1. Cu3TaSe4(100)/AlInP2(100) [zincblende (110)] interface: ML-r²SCAN+rVV10 with HSE06 band edges valence band lineup (Cu3TaSe4 measured from AlInP2) 0.01 eV
2. Sn(100)/MgO(110) (rock salt type): ML-r²SCAN+rVV10 (remark: this method failed a lab check) W_sep 1.03 J/m²
3. amorphous Tm0.7Sr0.3O1.35 on Ga2AsSb: ML-r²SCAN with hybrid band edges (remark: a learned potential made the glass; this method failed a lab check; 4f levels left out) conduction band lineup (Tm0.7Sr0.3O1.35 measured from Ga2AsSb) 2.21 eV
4. PbSnO3/CaZrO3 on LaAlO3(001): an ML model of a dielectric-dependent hybrid with spin–orbit coupling (remark: this method failed a lab check) conduction band lineup (CaZrO3 measured from PbSnO3) 2.05 eV